| Formula | Symmetry | System | Theory | Remark | (+/0) defect level above the top of the valence band [eV] |
|---|---|---|---|---|---|
| Zn2BeO3 | Imm2 | F on O's site | ML-HSE06 | further charges may be stable | 3.55 |
| AgLaBaSe3 | Cmcm | Ba_Ag | ML-HSE06 | further charges may be stable | 2.21 |
| Sn2CaO5 | Cmcm | Sn_i | ML-DD-RSH-CAM | further charges may be stable | 5.04 |
| MgNbO5SeF | Pbca | F_i | ML-HSE06 | further charges may be stable | 1.90 |
| BiF5 | I4/m | Sb_Bi | ML-r2SCAN+rVV10 with HSE06 band edges | further charges may be stable | 1.41 |
| HfCs2Se3 | Cmcm | Cl_Se | ML-r2SCAN+rVV10 with HSE06 band edges | further charges may be stable | 2.19 |
| Sr3P14 | P2_1/c | S_P | ML-HSE06 | further charges may be stable | 1.62 |
| NbCuO3 | Pnma | Nb_Cu | ML-HSE06 | further charges may be stable | 1.46 |